Estimated by a model fitted to DFT

| compound | symmetry | system | method | result |
|---|---|---|---|---|
| silicon | - | interstitial Li and H at an interstitial site side by side | ML-HSE06 | reaction energy gain for H_i(+1) + Li_i(+1) → H_i–Li_i(+2) -0.31 eV |
| alpha-quartz GeO2 | P3121 | C_O-Lu_Ge pair | ML-HSE06 | association energy for C_O(-2) + Lu_Ge(-1) → C_O–Lu_Ge(-3) -1.38 eV |
| bulk hexagonal BN | - | Y atom occupying a B site beside Na replacing a B atom | estimated HSE06 | binding energy (positive if they attract) (between neutral defects) 1.99 eV |
| cubic Y2O3 | Ia-3 | complex of Ba substituting for Y and N in place of one O atom | surrogate HSE06 | binding energy in the neutral charge state 1.55 eV |
| monoclinic HfO2 | - | B on Hf's site next to Re on Hf's site | ML-HSE06 | fixed-charge binding energy (q = 0) 0.61 eV |
| wurtzite ZnO | - | Ta_Zn substitution beside germanium at a zinc site | ML-predicted HSE06 | binding energy (positive if they attract) (Fermi level at mid-gap) -2.02 eV |
| C | Fd-3m | substitutional selenium on the carbon sublattice next to a missing carbon atom | ML-HSE06 | complex binding energy with E_F at the conduction band's bottom 9.29 eV |
| germanium | - | F_i-Li_i complex | ML-estimated HSE06 | binding energy evaluated at the conduction band's bottom 0.55 eV |
| β-Ga2O3 | - | Ge on Ga's site next to Nb on Ga's site | ML-estimated HSE06 | binding energy (attraction positive) for Ge_Ga(+1) + Nb_Ga(+2) → Ge_Ga–Nb_Ga(+3) -0.61 eV |
| rhombohedral LaAlO3 | R-3c | hafnium replacing an aluminum atom beside calcium on the lanthanum site | estimated HSE06 | pair binding energy at total charge +1 0.15 eV |
| hexagonal La2O3 | - | yttrium replacing a lanthanum atom next to a N_i interstitial | estimated HSE06 | binding energy (positive if they attract) (Y_La(0) + N_i(-1) → Y_La–N_i(-1)) 0.22 eV |
| 2H-MoS2 | P63/mmc | nearest-neighbour pair of the Zn-on-Mo substitution and Li substituting for Mo | surrogate HSE06 | binding energy (positive if they attract) (between neutral defects) 1.33 eV |
| α-Al2O3 | - | complex of Ga in place of one Al atom and interstitial K | surrogate HSE06 | energy released by the reaction Ga_Al(-2) + K_i(+1) → Ga_Al–K_i(-1) 1.68 eV |
| beta-SiC | - | nearest-neighbor pair of substitutional S on the Si sublattice and Ge replacing a C atom | ML-estimated HSE06 | association energy for Ge_C(0) + S_Si(+2) → Ge_C–S_Si(+2) 0.69 eV |
| bixbyite In2O3 | - | Be_In substitutional defect with Zr at a site normally held by In as its nearest neighbour | ML-HSE06 | pair binding energy at total charge +2 -0.06 eV |
| MgO | Fm-3m | vacancy of Mg next to a vacancy of O | ML-HSE06 | charge-conserving binding energy for v_Mg(-2) + v_O(0) → v_Mg–v_O(-2) 0.02 eV |
| rutile SnO2 | - | fluorine in place of one oxygen atom next to sulfur substituting for oxygen | surrogate HSE06 | E_B (neutral) 0.25 eV |
| α-quartz SiO2 | - | complex of a vacancy on the silicon site and a K_i interstitial | ML-predicted HSE06 | complex binding energy with E_F at the valence band's top 1.13 eV |
| zinc-blende ZnS | F-43m | nearest-neighbour pair of one Fe atom in place of a host Zn atom and P on the Zn sublattice | ML-HSE06 | pair binding energy at total charge -1 0.36 eV |
| ZB GaAs | - | W on Ga's site next to interstitial Ni | ML-estimated HSE06 | binding energy (positive if they attract) (W_Ga(-1) + Ni_i(0) → W_Ga–Ni_i(-1)) 0.42 eV |
| monoclinic ZrO2 | - | 1NN complex of a single Ta atom replacing Zr with Re on the Zr sublattice | ML-predicted HSE06 | binding energy (positive if they attract) (Re_Zr(+2) + Ta_Zr(+1) → Re_Zr–Ta_Zr(+3)) -0.24 eV |
| α-SnO | P4/nmm | I_O-H_i pair | ML-predicted HSE06 | binding energy for E_F pinned at the conduction band's bottom -0.09 eV |
| wurtzite AlN | - | Si_N substitution beside a B_Al substitution | ML-HSE06 | binding energy (positive if they attract) (B_Al(0) + Si_N(+1) → B_Al–Si_N(+1)) 1.63 eV |
| wurtzite GaN | - | nearest-neighbour configuration of an interstitial Li atom and a single F interstitial | ML-HSE06 | equilibrium binding energy at mid-gap 0.91 eV |
| tetragonal SrTiO3 | I4/mcm | complex of a N_O substitution and S at an O site | surrogate HSE06 | binding energy with the Fermi level at the conduction band's bottom -0.07 eV |
| ZrSiO4 | I41/amd | Cl on O's site next to Y on Zr's site | ML-predicted HSE06 | binding energy (positive if they attract) (Cl_O(-1) + Y_Zr(-1) → Cl_O–Y_Zr(-2)) -0.07 eV |
| zinc-blende GaSb | - | C on Sb's site next to interstitial Sb | ML-estimated HSE06 | binding energy (positive if they attract) (C_Sb(-1) + Sb_i(+1) → C_Sb–Sb_i(0)) 0.84 eV |
| CuAu-I ordered InGaAs2 | P-4m2 | Be_In substitution paired with interstitial Cr, an ordered alloy | ML-predicted HSE06 | binding energy for E_F pinned at mid-gap 0.69 eV |
| rutile TiO2 | - | missing oxygen atom next to a lithium interstitial | ML-predicted HSE06 | complex binding energy, v_O(+2) + Li_i(+1) → v_O–Li_i(+3) 0.08 eV |
| HfZrO4 | Pc | vacancy left by a missing Hf atom directly beside substitutional Lu on the Zr site, an ordered alloy | ML-predicted HSE06 | binding energy (positive if they attract) (Lu_Zr(-1) + v_Hf(0) → Lu_Zr–v_Hf(-1)) 0.44 eV |
| bixbyite Sc2O3 | - | nearest-neighbour configuration of the N_i defect and Ti at a site normally held by Sc | ML-estimated HSE06 | pair binding energy at total charge -3 0.67 eV |
| alpha-CaF2 | - | Lu atom occupying a Ca site next to Ti on the Ca site | ML-estimated HSE06 | binding energy (attraction positive) for Lu_Ca(+1) + Ti_Ca(+2) → Lu_Ca–Ti_Ca(+3) -0.51 eV |